Machine-learning estimates, not calculations

Calculations on a Lu–Fe defect pair (Lu_Si–Fe_i) in α-quartz silicon dioxide with ML-predicted DFT-HSE06 yield a pair binding energy for Lu_Si^{×} + Fe_i^{•} ⇌ (Lu_Si-Fe_i)^{•} (energy cost of separating the pair) of 2.53 eV.
Calculations on interstitial Br (Br_i) diffusion in hexagonal lanthanum(III) oxide (P-3m1) (1- charge state) with ML-estimated DFT-HSE06 yield a migration barrier of 0.83 eV.
Calculations on a Be–C defect pair (Be_i–C_i) in tetragonal germanium oxide with ML-predicted DFT-HSE06 (remark: shallow levels aren't counted) yield a (4+/3+) thermodynamic transition level above the valence band edge of 1.35 eV.
Calculations on Be on Ga's site next to Zr on Ga's site in wurtzite GaN (P63mc) with estimated DFT-HSE06 yield a pair binding energy for neutral pair from neutral constituents (energy cost of separating the pair) of 3.39 eV.
Calculations on vacancy-assisted diffusion of substitutional La on Zn sites in wurtzite zinc(II) oxide (P63mc) (1- charge state) with ML-DFT-r2SCAN yield a migration barrier of 1.59 eV.
With ML-estimated DFT-HSE06, we obtain for a Ge–S defect pair (GeHf–SO) in HZO (Pc) (atomically ordered alloy) a pair binding energy for neutral pair from neutral constituents (energy cost of separating the pair) of 1.38 eV.
Calculations on interstitial Ba (Ba_i) diffusion in β-silicon nitride (P63/m) (2+ charge state) with ML-predicted DFT-r2SCAN yield a migration barrier of 0.26 eV.
Calculations on a Ga–vacancy defect pair (GaTe–VZn) in zinc telluride (F-43m) with ML-predicted DFT-HSE06 yield a pair binding energy for Ga_Te^{•} + V_Zn^{×} ⇌ (Ga_Te-V_Zn)^{•} (energy cost of separating the pair) of 1.94 eV.
Calculations on Hf on Mg's site next to interstitial Cu in MgO (Fm-3m) with ML-estimated DFT-HSE06 (remark: shallow levels aren't counted) yield a donor ionization energy (1+/0) of 0.84 eV.
With surrogate DFT-HSE06, we obtain for In on Hf's site next to P on O's site in monoclinic HfO2 (P21/c) (remark: shallow levels aren't counted) a (4+/2+) thermodynamic transition level above the valence band edge of 2.17 eV.
Calculations on a Mg–Sb defect pair (MgSi–SbSi) in diamond cubic silicon (Fd-3m) with ML-predicted DFT-HSE06 yield a pair binding energy for neutral pair from neutral constituents (energy cost of separating the pair) of 1.66 eV.
Calculations on a C–Mg defect pair (CAl–MgAl) in wurtzite aluminum nitride with ML-predicted DFT-HSE06 yield a pair binding energy for C_Al′′ + Mg_Al′ ⇌ (C_Al-Mg_Al)′′′ (energy cost of separating the pair) of -0.43 eV.
Calculations on a Pt–vacancy defect pair (PtC–VC) in 4H-silicon carbide with ML-estimated DFT-HSE06 yield a pair binding energy for Pt_C′ + V_C^{×} ⇌ (Pt_C-V_C)′ (energy cost of separating the pair) of 2.92 eV.
Calculations on a C–F defect pair (C_i–F_i) in sphalerite zinc(II) selenide with ML-estimated DFT-HSE06 yield a pair binding energy for C_i^{•} + F_i′ ⇌ (C_i-F_i)^{×} (energy cost of separating the pair) of 1.11 eV.
With estimated DFT-HSE06, we obtain for a La–Y defect pair (LaHf–YHf) in zircon-type hafnium orthosilicate (remark: shallow levels aren't counted) a (0/1−) thermodynamic transition level below the conduction band edge of 6.61 eV.
With ML-estimated DFT-HSE06, we obtain for Al on Si's site next to P on Ge's site in zinc-blende SiGe (F-43m) (an ordered alloy) a pair binding energy for Al_Si′ + P_Ge^{•} ⇌ (Al_Si-P_Ge)^{×} (energy cost of separating the pair) of 0.73 eV.
Calculations on an Al–B defect pair (AlGa–BGa) in zincblende gallium(III) arsenide with surrogate DFT-HSE06 yield a pair binding energy for Al_Ga^{×} + B_Ga^{×} ⇌ (Al_Ga-B_Ga)^{×} (energy cost of separating the pair) of -0.02 eV.
With ML-DFT-HSE06, we obtain for Mg on Ti's site next to Nb on Ti's site in rutile TiO2 (P42/mnm) (remark: shallow levels aren't counted) a (1+/1−) thermodynamic transition level above the valence band edge of 0.41 eV.
With ML-predicted DFT-HSE06, we obtain for a B–B defect pair (BSn–BSn) in alpha-stannous oxide a pair binding energy for neutral pair from neutral constituents (energy cost of separating the pair) of 0.9 eV.
With ML-estimated DFT-HSE06, we obtain for a Mn–Sr defect pair (MnB–SrB) in h-boron nitride (remark: shallow levels aren't counted) a (1+/0) thermodynamic transition level above the valence band edge of 1.6 eV.
Calculations on Br on Te's site next to a vacancy of Te in zinc-blende CdTe (F-43m) with ML-DFT-HSE06 (remark: shallow levels aren't counted) yield a (3+/1+) thermodynamic transition level above the valence band edge of 0.81 eV.
With estimated DFT-HSE06, we obtain for a K–O defect pair (KGa–OP) in zincblende gallium(III) phosphide (F-43m) a pair binding energy for neutral pair from neutral constituents (energy cost of separating the pair) of 2.95 eV.
With ML-estimated DFT-HSE06, we obtain for Sb migration by the interstitial mechanism in ZrSiO4 (I41/amd) (zircon-type, charge +1) a migration barrier of 0.64 eV.
Calculations on a Zr–H defect pair (Zr_Cu–H_i) in dicopper oxide (Pn-3m) with ML-estimated DFT-HSE06 (remark: shallow levels aren't counted) yield a (1+/0) thermodynamic transition level above the valence band edge of 0.65 eV.